{"compound": "Ni(001) on ZnGa2O4(001) (spinel structure)", "method": "ML-r2SCAN+rVV10", "remark": "this method failed a lab check", "interface separation energy [J/m^2]": 1.67}
{"compound": "Ca2Ag", "space_group": "Pnma", "system": "(112) surface", "method": "ML-r2SCAN+rVV10", "surface energy per unit area [J/m^2]": 0.69}
{"compound": "indium tantalate (InTaO₄)", "space_group": "P2/c", "system": "Re dopant on a Ta site (ReTa)", "method": "ML-r2SCAN with HSE06 band edges", "remark": "further charges may be stable", "trap level Et − Ev (0/-) [eV]": 4.22}
{"compound": "ordered ZnGeAs₀.₅P₁.₅", "space_group": "C2", "system": "Znᵢ diffusion, ion charge: 2, path: the easiest", "method": "ML-HSE06 on a learned potential's paths", "Em [eV]": 0.42}
{"compound": "ordered PrB₂O₄I₀.₅Cl₀.₅", "space_group": "P1̄", "method": "ML-r2SCAN+rVV10", "mh* [m_0]": 1.75}
{"compound": "LaB₆(111)/Li₃P(0001) interface", "method": "ML-r2SCAN+rVV10 with HSE06 band edges", "remark": "this method failed a lab check", "Ec − EF at the interface [eV]": 0.18}
{"compound": "InMgLiF₆", "space_group": "P321", "method": "ML-r2SCAN", "modulus of rigidity [GPa]": 39.1}
{"compound": "Al₂Hf₆SH", "space_group": "Fm3̄m", "system": "(110)-oriented surface", "method": "ML-r2SCAN", "vacuum work function [eV]": 3.54}